Machine-learning estimates for materials that may not exist

Formula, Symmetry, System, Theory, Close anti-site pair energy [eV]
Y3SnC, Pm-3m, "Sn and Y on each other's sites, charge: 0", ML-DFT-r2SCAN, 6.25
NiCRh3, I4mm, "C and Rh on each other's sites, charge: 0", ML-DFT-r2SCAN, 4.48
tin selenide Sn2Se3, "R-3, No. 148", "single Se ↔ Sn site swap, charge: 0", ML-r2SCAN+rVV10, 2.18
AgGeS2, "Pmn21, No. 31", "single Ag ↔ Ge site swap, charge: 0", ML-DFT-r2SCAN, 0.63
niobium cobalt silicide Nb2CoSi2, "C2/m, No. 12", "single Co ↔ Si site swap, charge: 0", ML-DFT-r2SCAN, 2.39
thulium cobalt silicide Tm3CoSi3, "C2/m, No. 12", "single Co ↔ Si site swap, charge: 0", ML-DFT-r2SCAN, 1.90
ruthenium sulfide RuS2, "P42/mnm, No. 136", "single S ↔ Ru site swap, charge: 0", ML-DFT-r2SCAN, 5.61
iron aluminum nitride Fe2AlN3, "Cmc21, No. 36", "single Al ↔ Fe site swap, charge: 0", ML-DFT-r2SCAN, 0.13
cobalt oxide CoO, "C2/m, No. 12", "single Co ↔ O site swap, charge: 0", ML-DFT-r2SCAN, 10.23
strontium manganese oxide Sr2Mn2O5, "Pbam, No. 55", "single Sr ↔ Mn site swap, charge: 0", ML-DFT-r2SCAN, 4.24
Th-Ga compound ThGa2, "P6/mmm, No. 191", "single Ga ↔ Th site swap, charge: 0", ML-DFT-r2SCAN, 5.25
Sc-Ru-In compound ScRuIn, "P-62m, No. 189", "single Ru ↔ In site swap, charge: 0", ML-DFT-r2SCAN, 1.06
SiC2, "Pbam, No. 55", "single C ↔ Si site swap, charge: 0", ML-DFT-r2SCAN, 4.47
palladium manganese telluride PdMn2Te4, "Fd-3m, No. 227", "single Mn ↔ Pd site swap, charge: 0", ML-r2SCAN+rVV10, 0.18
Ni-Zn-Al compound Ni15ZnAl4, "P4/mmm, No. 123", "single Zn ↔ Ni site swap, charge: 0", ML-DFT-r2SCAN, 0.01
Mg-Cu compound MgCu3, "Pmmn, No. 59", "single Cu ↔ Mg site swap, charge: 0", ML-DFT-r2SCAN, 0.46
Al16C8TeS7, I-4, "Te and C on each other's sites, charge: 0", ML-r2SCAN+rVV10, 3.40
Bi-Sn-Au compound BiSn2Au5, "I4/mcm, No. 140", "single Bi ↔ Sn site swap, charge: 0", ML-r2SCAN+rVV10, -0.04
Pd3Sb2S2, C2/m, "Sb and Pd on each other's sites, charge: 0", ML-DFT-r2SCAN, 1.95
cadmium beryllium telluride Cd3BeTe4, "I-42m, No. 121", "single Be ↔ Cd site swap, charge: 0", ML-r2SCAN+rVV10, 0.16
terbium vanadium oxide TbVO3, "Pnma, No. 62", "single Tb ↔ V site swap, charge: 0", ML-r2SCAN+U, 2.63
titanium palladium silicide TiPdSi, "Pnma, No. 62", "single Pd ↔ Ti site swap, charge: 0", ML-DFT-r2SCAN, 2.17
strontium platinum germanide SrPtGe, "P-6m2, No. 187", "single Pt ↔ Ge site swap, charge: 0", ML-DFT-r2SCAN, 1.01
lead telluride PbTe, "I4/mmm, No. 139", "single Pb ↔ Te site swap, charge: 0", ML-r2SCAN+rVV10, 2.22